Neural-network predictions for real and hypothetical materials:

When Pt(111) on ZnWO4(010) (wolframite structure) is calculated with ML-r2SCAN+rVV10 (remark: this method failed a lab check), the work of separation W_sep is 0.86 J m-2.

When orthorhombic perovskite-structured YAlO3 (010) covered by Na (110) is calculated with ML-r2SCAN+rVV10 (remark: this method failed a lab check), the work of separation W_sep is 1.71 J m-2.

We ran ML-r2SCAN+rVV10 on O-terminated delafossite-structured PtCoO2 (01−11) covered by Cr (110) (remark: this method failed a lab check) and found that its work of separation W_sep is 3.65 J m-2.

When CuAl2-structured Mo2B (101) covered by Ru (0001) is calculated with ML-r2SCAN+rVV10 (remark: this method failed a lab check), the work of separation W_sep is 5.21 J m-2.

When Ni(001) on Ti-ended Ti3AlC2(0001) (312 MAX structure) is calculated with ML-r2SCAN+rVV10 (remark: this method failed a lab check), the work of separation W_sep is 5.44 J m-2.

When Ca-terminated orthorhombic perovskite-structured CaSnO3 (010) covered by TiN (001) is calculated with ML-r2SCAN+rVV10 (remark: this method failed a lab check), the work of separation W_sep is 1.04 J m-2.

When Ti-terminated Mn5Si3-structured Ti5Si3 (10−11) covered by Al3Sc (111) is calculated with ML-r2SCAN+rVV10 (remark: this method failed a lab check), the work of separation W_sep is 2.82 J m-2.

When Zr(0001) on N-ended TaN(0001) (tungsten carbide structure) is calculated with ML-r2SCAN+rVV10 (remark: this method failed a lab check), the work of separation W_sep is 6.31 J m-2.

When CuPd(110) on La2O3(0001) (A-type sesquioxide structure) is calculated with ML-r2SCAN+rVV10 (remark: this method failed a lab check), the work of separation W_sep is 1.23 J m-2.

We ran ML-r2SCAN+rVV10 on Zr-terminated 211 MAX-structured Zr2SnC (0001) covered by CuZn (110) (remark: this method failed a lab check) and found that its work of separation W_sep is 3.73 J m-2.

When wurtzite-structured ZnO (11−20) covered by CoAl (110) is calculated with ML-r2SCAN+rVV10 (remark: this method failed a lab check), the work of separation W_sep is 1.75 J m-2.

We ran ML-r2SCAN+rVV10 on Fe(110) on NaTaO3(120) (orthorhombic perovskite structure) (remark: this method failed a lab check) and found that its work of separation W_sep is 1.42 J m-2.

When TiSi2 (010) (C54 type) covered by Sr (001) is calculated with ML-r2SCAN+rVV10 (remark: this method failed a lab check), the work of separation W_sep is 1.59 J m-2.

When calcite-structured CaCO3 (10−14) covered by Bi (0001) is calculated with ML-r2SCAN+rVV10 (remark: this method failed a lab check), the work of separation W_sep is 0.26 J m-2.

We ran ML-r2SCAN+rVV10 on ζ-Fe2N-structured V2C (111) covered by AgMg (110) (remark: this method failed a lab check) and found that its work of separation W_sep is 2.34 J m-2.

When Nb(110) on PbWO4(001) (scheelite structure) is calculated with ML-r2SCAN+rVV10 (remark: this method failed a lab check), the work of separation W_sep is 1.86 J m-2.